{"formula": "AuCa2F7", "sg": "P21/c", "case": "temp. 300 K", "xc": "ML-DFT-r2SCAN", "wavenumber below which vibrational modes carry 90% of the heat current [1/cm]": 174}
{"formula": "Bi2CuSr2", "sg": "Cmc21", "xc": "ML-r²SCAN+rVV10", "cell volume per atom [Å3/atom]": 32}
{"formula": "Ag8Al2Zn", "sg": "C2/m", "xc": "ML-DFT-r2SCAN", "total solar absorptance of an opaque surface [%]": 20}
{"formula": "MgAg14Fe", "sg": "P4/mmm", "xc": "ML-DFT-r2SCAN", "density of electronic states at ε_F [per eV per atom]": 0.33}
{"formula": "GeSe", "sg": "Imm2", "xc": "ML-r²SCAN+rVV10", "E(VB) − E(VB−1) [eV]": 1.27}
{"formula": "ZrNi5Si", "sg": "P4/mmm", "xc": "ML-DFT-r2SCAN", "absorption cross section per particle volume (C_abs/V) for a small sphere immersed in water, 400 to 700 nm [μm²/μm³]": 11}
{"formula": "C14H8Mn2N12W", "sg": "P-1", "xc": "ML-DFT-r2SCAN", "binding energy of the hole polaron [meV]": 137}
{"formula": "Cu2La3Ru2Si4", "sg": "P4mm", "xc": "ML-DFT-r2SCAN", "hyperbolic bandwidth [eV]": 0.00}
{"formula": "Ca2IrPt3Zn4", "sg": "P-4m2", "xc": "ML-DFT-r2SCAN", "density of electronic states at ε_F [per eV per atom]": 0.32}
{"formula": "C6H6ClNaO3S", "sg": "P21/c", "xc": "ML-r²SCAN+rVV10", "electron effective mass for density of states calculations [m_0]": 6}
{"formula": "IrRuScSi", "sg": "F-43m", "xc": "ML-DFT-r2SCAN", "colour parameter L*": 77}
{"formula": "Ca4N4NbPd", "sg": "P42/mmc", "xc": "ML-DFT-r2SCAN", "cohesive energy (E_coh) [eV per atom]": 5.0}
{"formula": "Ga4Ni2Pt", "sg": "I4/mmm", "xc": "ML-DFT-r2SCAN", "minimum principal-axis bare plasma energy ħω_p,min [eV]": 5.4}
{"formula": "Ac3InSe6", "sg": "P21/m", "xc": "ML-r²SCAN+rVV10", "c-axis hole mass m_h,c [m_0]": 0.8}
{"formula": "CoS5Sc6Ta", "sg": "P4/nmm", "xc": "ML-r²SCAN+rVV10", "estimated band gap in the presence of spin-orbit coupling [eV]": 0.0}
{"formula": "AgCu4Pd3", "sg": "Im-3m", "xc": "ML-DFT-r2SCAN", "ε_1 at 633 nm": -9}
{"formula": "BaPd2Si2", "sg": "Cmcm", "xc": "ML-DFT-r2SCAN", "hyperbolic bandwidth [eV]": 0.00}
{"formula": "BrInO3Ra2", "sg": "P4/nmm", "xc": "ML-DFT-HSE06", "real part of the refractive index": 2.0}
{"formula": "AuCd5Cs3F16", "sg": "P21/c", "xc": "ML-DFT-HSE06", "real part of the refractive index": 1.55}
{"formula": "Ag2BaO3SSi", "sg": "Pmmm", "xc": "ML-r²SCAN+rVV10 shifted to the HSE06 gap", "birefringence in the long-wavelength limit": 0.06}
{"formula": "R-3m PdCoO2(0001) on Pm-3m YbPd(110), fit 2", "xc": "ML-r²SCAN+rVV10", "contact potential difference [eV]": 2.0}
{"formula": "Co2VZn", "sg": "P63/mmc", "xc": "ML-DFT-r2SCAN", "ratio of bulk to shear moduli (K/G)": 2.2}
{"formula": "K2PtSe2", "sg": "Immm", "xc": "ML-DFT-r2SCAN", "vib. free energy (298 K) [meV atom⁻¹]": -45}
{"formula": "NiS3Ti", "sg": "Immm", "xc": "ML-r²SCAN+rVV10", "magnetization [T]": 0.01}